# Predictions of a model fitted to DFT

KLi2LaFeC6N12 (Cc) | ML-hybrid DFT (HSE06) | estimated energy gap: 4.49 eV
MgGeN2(010)/BaCu4S3(010) junction | ML-r2SCAN+rVV10 with HSE06 band edges | valence-band edge of MgGeN2 above that of BaCu4S3: -1.71 eV
Al3Fe2Co2Cu6 (Pm) | ML-rev-vdW-DF2 | E_form: -0.12 eV per atom
NiCu6Zn17 (Immm), (101) surface | ML-RPBE | CO adsorption energy using the revised PBE functional of Hammer, Hansen and Nørskov: -0.90 eV
YZr3CoOs (P21/m) | ML-r2SCAN+rVV10 | K0: 105 GPa
Ca3CoGa3 (C2/m) | ML-DFT (r2SCAN) | plasma frequency ωp: 2.23 eV
zircon-type TmCrO4 (118) | ML-DFT (r2SCAN) | γ_surf: 0.79 J m-2
Th2ZrO6 (100) (C2/c), from the bulk band edges | ML-DFT (r2SCAN) | ionization potential (IP): 5.81 eV